Estimated by a model fitted to DFT

I4/mcm Zr2Ni(110) on I4/mmm Ba4Sb2O(101)
functional: ML-predicted r²SCAN+rVV10
remark: this method failed a lab check: work of separation
ideal work of separation (W_sep): 1.53 J m-2

rhombohedral CrI3 (0001) deposited on tetragonal LaOF (101)
functional: ML-predicted r²SCAN+rVV10
ideal work of separation (W_sep): 0.3 J m-2

cubic LaSn3 (100) deposited on cubic YIr2 (100)
functional: ML-predicted r²SCAN+rVV10
ideal work of separation (W_sep): 2.81 J m-2

rutile CoF2 (101) deposited on tetragonal BaMoO4 (101)
functional: ML-predicted r²SCAN+rVV10
ideal work of separation (W_sep): 0.73 J m-2

Fddd Ag2SeO4(001) on Pnma LaYO3(110)
functional: ML-predicted r²SCAN+rVV10
ideal work of separation (W_sep): 1.34 J m-2

tetragonal CuAlS2 (101) deposited on tetragonal CuGaS2 (101)
functional: ML-predicted r²SCAN+rVV10
ideal work of separation (W_sep): 1.77 J m-2

Mg (0001) on a VSi2 (0001) substrate
functional: ML-predicted r²SCAN+rVV10
remark: this method has passed no lab check, and failed one on pairs that react
separation work: 1.95 J m-2

cubic Ca (111) deposited on L10 MnPt (001)
functional: ML-predicted r²SCAN+rVV10
ideal work of separation (W_sep): 2.82 J m-2

monoclinic Ni3Sn4 (001) deposited on L12 ThRh3 (100)
functional: ML-predicted r²SCAN+rVV10
ideal work of separation (W_sep): 4.56 J m-2

I-4 Zr3Te(110) on R-3m KErS2(10-14)
functional: ML-predicted r²SCAN+rVV10
remark: this method failed a lab check: work of separation
ideal work of separation (W_sep): 1.38 J m-2

tetragonal Cs2HgO2 (001) deposited on cubic HfPdSn (100)
functional: ML-predicted r²SCAN+rVV10
ideal work of separation (W_sep): 0.76 J m-2

hexagonal ScB2 (0001) deposited on cubic ZrN (100)
functional: ML-predicted r²SCAN+rVV10
ideal work of separation (W_sep): 3.54 J m-2

rhombohedral NdAlO3 (10-11) deposited on hexagonal K3Bi (0001)
functional: ML-predicted r²SCAN+rVV10
ideal work of separation (W_sep): 0.8 J m-2

C15 YPt2 (111) deposited on trigonal Co2AlSi2 (11-20)
functional: ML-predicted r²SCAN+rVV10
ideal work of separation (W_sep): 3.29 J m-2

antifluorite Ir2P (110) deposited on hexagonal TlInS2 (10-12)
functional: ML-predicted r²SCAN+rVV10
remark: this method failed a lab check: work of separation
ideal work of separation (W_sep): 1.6 J m-2

orthorhombic FeSe2 (101) deposited on cubic InP (110)
functional: ML-predicted r²SCAN+rVV10
ideal work of separation (W_sep): 0.87 J m-2

hexagonal Ti2InN (10-10) deposited on tetragonal ScVO4 (110)
functional: ML-predicted r²SCAN+rVV10
remark: this method failed a lab check: work of separation
ideal work of separation (W_sep): 1.27 J m-2

cubic YZn (100) deposited on hexagonal ZnS (10-10) [4H polytype]
functional: ML-predicted r²SCAN+rVV10
remark: this method failed a lab check: work of separation
ideal work of separation (W_sep): 2.09 J m-2

cubic ZnS (110) deposited on trigonal Si3N4 (10-10)
functional: ML-predicted r²SCAN+rVV10
ideal work of separation (W_sep): 1.51 J m-2

Pnnm CrB4(101) on Pm-3m Pd3Sn(100)
functional: ML-predicted r²SCAN+rVV10
ideal work of separation (W_sep): 3.56 J m-2

Cu (111) on a Ti-terminated CaTiO3 (010) substrate
functional: ML-predicted r²SCAN+rVV10
remark: this method failed a lab check: a work of adhesion's change between two substrates
separation work: 1.13 J m-2

bcc K (100) deposited on cubic LaSn3 (100)
functional: ML-predicted r²SCAN+rVV10
ideal work of separation (W_sep): 0.91 J m-2

Im-3m V(100) on P-3m1 Co2AlSi2(01-11)
functional: ML-predicted r²SCAN+rVV10
ideal work of separation (W_sep): 3.79 J m-2

Pm-3n Nb3Te(110) on Fm-3m ZrO2(110)
functional: ML-predicted r²SCAN+rVV10
remark: this method failed a lab check: work of separation
ideal work of separation (W_sep): 2.39 J m-2